Approximate values from a learned model (not calculations):

Calculations on AlP (110) with a LuB$_{2}$ overlayer with ML-r²SCAN with HSE06 band edges (remark: this method failed a lab check) yield a barrier height Φ$_{Bn}$ of 0.67 eV.

Calculations on β-Ga$_{2}$O$_{3}$ (100) with a Ta$_{2}$B overlayer with ML-r²SCAN with HSE06 band edges (remark: this method failed a lab check) yield a barrier height Φ$_{Bn}$ of 0.25 eV.

With ML-r²SCAN with HSE06 band edges, we obtain for ReB2 on AlN(000-1) (remark: this method failed a lab check) a barrier height Φ$_{Bn}$ of 2.29 eV.

With ML-r²SCAN with HSE06 band edges, we obtain for RhBi2 on SiGe(110) (remark: this method failed a lab check) a barrier height Φ$_{Bn}$ of 0.76 eV.

Calculations on ZnO (0001) with a ScNiSi overlayer with ML-r²SCAN with HSE06 band edges (remark: this method failed a lab check) yield a barrier height Φ$_{Bn}$ of -0.70 eV.

With ML-r²SCAN with HSE06 band edges, we obtain for InGaAs$_{2}$ (001) with a ScPt$_{3}$ overlayer (remark: this method failed a lab check) a barrier height Φ$_{Bn}$ of -0.08 eV.

With ML-r²SCAN with HSE06 band edges, we obtain for β-Ga$_{2}$O$_{3}$ (100) with a Zr$_{2}$Pd overlayer (remark: this method failed a lab check) a barrier height Φ$_{Bn}$ of 0.09 eV.

Calculations on Si (001) with a TaSn$_{2}$ overlayer, with Pd segregated at the interface with ML-r²SCAN with HSE06 band edges (remark: this method failed a lab check) yield a barrier height Φ$_{Bn}$ of 0.61 eV.

With ML-r²SCAN with HSE06 band edges, we obtain for InAlAs$_{2}$ (110) with a La$_{3}$In overlayer (remark: this method failed a lab check) a barrier height Φ$_{Bn}$ of 0.31 eV.

With ML-r²SCAN with HSE06 band edges, we obtain for Au3Cu on AlN(0001) (remark: this method failed a lab check) a barrier height Φ$_{Bn}$ of 2.40 eV.

Calculations on α-Ga$_{2}$O$_{3}$ (11$\bar{2}$0) with a Ti$_{5}$Si$_{3}$ overlayer with ML-r²SCAN with HSE06 band edges (remark: this method failed a lab check) yield a barrier height Φ$_{Bn}$ of 0.35 eV.

With ML-r²SCAN with HSE06 band edges, we obtain for AlGaSb$_{2}$ (110) with a ScSb overlayer (remark: this method failed a lab check) a barrier height Φ$_{Bn}$ of 0.48 eV.

Calculations on SiGe (110) with a CaGe$_{2}$ overlayer with ML-r²SCAN with HSE06 band edges (remark: this method failed a lab check) yield a barrier height Φ$_{Bn}$ of 0.82 eV.

Calculations on Er2Pt on diamond(001) with ML-r²SCAN with HSE06 band edges (remark: this method failed a lab check; 4f levels left out) yield a barrier height Φ$_{Bn}$ of 4.37 eV.

With ML-r²SCAN with HSE06 band edges, we obtain for NbO on H-terminated diamond(110) (remark: this method failed a lab check) a barrier height Φ$_{Bn}$ of 4.90 eV.

With ML-r²SCAN with HSE06 band edges, we obtain for 4H-SiC (000$\bar{1}$) with a TaSi$_{2}$ overlayer (remark: this method failed a lab check) a barrier height Φ$_{Bn}$ of 1.40 eV.

With ML-r²SCAN with HSE06 band edges, we obtain for InAs (110) with an ErSb overlayer (remark: this method failed a lab check; 4f levels left out) a barrier height Φ$_{Bn}$ of -0.48 eV.

With ML-r²SCAN with HSE06 band edges, we obtain for ZnO (0001) with a PdZn overlayer (remark: this method failed a lab check) a barrier height Φ$_{Bn}$ of 0.15 eV.

With ML-r²SCAN with HSE06 band edges, we obtain for β-Ga$_{2}$O$_{3}$ (001) with an YSb overlayer (remark: this method failed a lab check) a barrier height Φ$_{Bn}$ of 0.03 eV.

With ML-r²SCAN with HSE06 band edges, we obtain for Co2Si on 3C-SiC(110) (remark: this method failed a lab check) a barrier height Φ$_{Bn}$ of 0.56 eV.

Calculations on 4H-SiC (0001) with a Cr overlayer with ML-r²SCAN with HSE06 band edges (remark: this method failed a lab check) yield a barrier height Φ$_{Bn}$ of 1.38 eV.

With ML-r²SCAN with HSE06 band edges, we obtain for TaRu on InGaP2(001) (remark: this method failed a lab check) a barrier height Φ$_{Bn}$ of 0.78 eV.

Calculations on InGaAs$_{2}$ (110) with a Nb$_{3}$Au overlayer with ML-r²SCAN with HSE06 band edges (remark: this method failed a lab check) yield a barrier height Φ$_{Bn}$ of -0.08 eV.

Calculations on GaN (0001) with a Mo$_{3}$Ge overlayer with ML-r²SCAN with HSE06 band edges (remark: this method failed a lab check) yield a barrier height Φ$_{Bn}$ of 0.96 eV.